Machine-learning estimates, not calculations

Compound	Symmetry	Case	Theory	Remark	Result
anatase TiO2	-	complex of a Cl atom occupying an O site and P on the Ti site	surrogate HSE06	-	neutral binding energy 0.64 eV
HfZrO4	Pc	Ti on the Zr site paired with interstitial H, an ordered alloy	ML-estimated HSE06	-	binding energy (positive if they attract) (between neutral defects) 1.95 eV
monoclinic ZrO2	-	potassium interstitial beside nitrogen in place of one oxygen atom	surrogate HSE06	-	neutral-state association energy 3.99 eV
ZrSiO4	I41/amd	N in interstitial configuration with charge +1, zircon-type	ML-estimated r2SCAN	-	hopping barrier for long-range diffusion 1.81 eV
wurtzite GaN	-	first-neighbour pair formed by a single Ni atom replacing Ga and one Zn atom in place of a host Ga atom	ML-predicted HSE06	-	energy released by the reaction Ni_Ga(+1) + Zn_Ga(0) → Ni_Ga–Zn_Ga(+1) 0.4 eV
zinc-blende ZnS	-	C on Zn's site next to Si on Zn's site	ML-HSE06	-	binding energy of the neutral pair 1.48 eV
4H-SiC	-	In at a Si site paired with a N atom at an interstitial site	ML-estimated HSE06	-	binding energy of the pair in charge state -2 -0.5 eV
wurtzite AlN	P63mc	Li-on-Al substitution immediately neighbouring the Ta_Al substitutional defect	surrogate HSE06	shallow levels aren't counted	ε(-1/-2) above the valence band maximum 5.42 eV
α-quartz SiO2	-	P on Si's site next to interstitial Be	ML-predicted HSE06	-	binding energy with pair and constituents neutral 1.47 eV
α-Al2O3	-	Mg substituting for Al paired with Sn substituting for Al at nearest-neighbour distance	estimated HSE06	shallow levels aren't counted	0/-2 level, VBM-referenced 6.26 eV
CaF2	Fm-3m	interstitial Si atoms in the -2 charge state, fluorite-type	ML-HSE06	-	kinetic barrier to long-range diffusion 1.04 eV
wurtzite ZnO	-	Fe_i interstitial beside a Li atom occupying a Zn site	ML-estimated HSE06	shallow levels aren't counted	ε(+1/0) referenced to the valence band edge 2.03 eV
h-BN	-	Se_N-W_B complex	estimated HSE06	-	binding energy, neutral complex from neutral partners 2.92 eV
ZnTe	F-43m	Si at a Zn site beside C on the Te site	ML-predicted HSE06	shallow levels aren't counted	ε(0/-2) referenced to the valence band edge 1.85 eV
polar orthorhombic HfO2	-	1NN complex of the C_O substitutional defect with interstitial F	ML-HSE06	-	pair binding energy (C_O(+2) + F_i(-1) → C_O–F_i(+1)) 1.88 eV
diamond cubic Si	Fd-3m	Se_Si-Li_i pair	ML-estimated HSE06	-	energy released by the reaction Se_Si(+1) + Li_i(+1) → Se_Si–Li_i(+2) -0.23 eV
beta-Ga2O3	-	K_i defect in the first coordination shell of the Cr_i defect	ML-HSE06	-	E_B (neutral) 0.24 eV
bulk 2H-WS2	-	Zn on the W site next to a Cr interstitial	surrogate HSE06	shallow levels aren't counted	position of the 0/-1 level above the VBM 0.54 eV
GeO2	P3121	migration of interstitial C, α-quartz, charge 0	ML-estimated r2SCAN	-	rate-limiting migration barrier 2.12 eV
rock-salt MgO	-	nearest-neighbor pair of C at a Mg site and Al replacing a Mg atom	ML-HSE06	shallow levels aren't counted	transition level for -1/-3 relative to the VBM 5.93 eV
HfSiO4	I41/amd	nearest-neighbor pair of tungsten in place of one hafnium atom and substitutional molybdenum on the hafnium sublattice	ML-predicted HSE06	shallow levels aren't counted	position of the -2/-3 level above the VBM 6.43 eV
bixbyite In2O3	-	nearest-neighbor pair of interstitial Cu and Fe replacing an In atom	ML-estimated HSE06	-	pair binding energy (Fe_In(0) + Cu_i(+1) → Fe_In–Cu_i(+1)) 0.61 eV
SiGe, ordered as zinc blende (the real alloy is random)	-	single C atom replacing Si directly beside a single Cu interstitial	ML-predicted HSE06	-	binding energy associated with C_Si(0) + Cu_i(0) → C_Si–Cu_i(0) 0.44 eV
rhombohedral LaAlO3	R-3c	interstitial C atom and one F atom in place of a host O atom side by side	ML-estimated HSE06	-	binding energy of the complex formed via F_O(+1) + C_i(+4) → F_O–C_i(+5) -0.59 eV